Machine-learning estimates, not calculations

{"formula": "monoclinic HfO2", "case": "Cu atom at an interstitial site next to interstitial Cu", "xc": "ML-predicted HSE06", "remark": "shallow levels aren't counted", "+4/+3 level relative to the VBM [eV]": 1.85}
{"formula": "anatase TiO2", "case": "nearest-neighbour configuration of an interstitial Co atom and substitutional S on the O site", "xc": "ML-estimated HSE06", "remark": "shallow levels aren't counted", "energy of the +2/+1 transition above the valence band top [eV]": 2.75}
{"formula": "ZrSiO4", "sg": "I41/amd", "case": "complex of nickel in place of one silicon atom and a Si_Zr substitution", "xc": "ML-predicted HSE06", "remark": "shallow levels aren't counted", "-2/-3 ionization level above the VBM [eV]": 5.72}
{"formula": "bixbyite Y2O3", "case": "Al_Y substitutional defect as a nearest neighbour of the Te_O substitutional defect", "xc": "surrogate HSE06", "remark": "shallow levels aren't counted", "+2/0 level relative to the VBM [eV]": 1.91}